Estimates for ideal, clean interfaces

[surrogate r2SCAN+rVV10] BeF₂(101̄0) with a Ta₅Ge₃(110) overlayer (remark: this method failed a lab check: work of separation): separation work = 1.1 J m⁻²
[surrogate r2SCAN+rVV10] VIr₃(111) with an Er(101̄0) overlayer: separation work = 4.2 J m⁻²
[surrogate r2SCAN+rVV10] CrB₄(001) with a MnIr(101) overlayer: separation work = 4.5 J m⁻²
[surrogate r2SCAN+rVV10] MgBr₂(0001) with a CoGa(111) overlayer (remark: this method failed a lab check: work of separation): separation work = 0.7 J m⁻²
[surrogate r2SCAN+rVV10] CoAl(110)/Pt-ended delafossite-structured PtCoO₂(0001) interface (remark: this method has passed no lab check, and failed one on pairs that react): ideal work of separation (W_sep) = 5.7 J m⁻²
[surrogate r2SCAN+rVV10] Te₂O₅(100) with a NbB₂(0001) overlayer (remark: this method failed a lab check: work of separation): separation work = 4.2 J m⁻²
[surrogate r2SCAN+rVV10] I4/mmm Bi2O2Se(103) on Fm-3m Na2O(110): separation work = 1 J m⁻²
[surrogate r2SCAN+rVV10] Na₃As(101̄0) with an YCo₅(0001) overlayer (remark: this method failed a lab check: work of separation): separation work = 1.9 J m⁻²